Approximate values from a learned model for possibly hypothetical materials:

| Crystal | Space group | Method | Result |
|---|---|---|---|
| trigonal Ca2PO3 | P-3m1, no. 164 | ML-r2SCAN+rVV10, without spin-orbit coupling, averaged at 300 K, over all directions | mean hole mass 1.0 mₑ |
| monoclinic C7H9Se | C2/c, no. 15 | ML-r2SCAN+rVV10 | hole mass 4 m_e |
| monoclinic PtSe6Cl2 | P21/c, no. 14 | ML-r2SCAN+rVV10 | hole mass 1.6 m_e |
| monoclinic Na3UGa2S6 | C2/m, no. 12 | ML-r²SCAN | hole mass 10 m_e |
| CdCuAs2O6 | C2/m | ML-r²SCAN | hole mass 6 m_e |
| rhombohedral TiTaO3F3 | R3, no. 146 | ML-r²SCAN | hole mass 3.0 m_e |
| monoclinic Mg2HfF8 | C2/m, no. 12 | ML-r²SCAN | hole mass 7 m_e |
| orthorhombic Ag2ZnI4 | Pmn21, no. 31 | ML-r2SCAN+rVV10 | hole mass 1.2 m_e |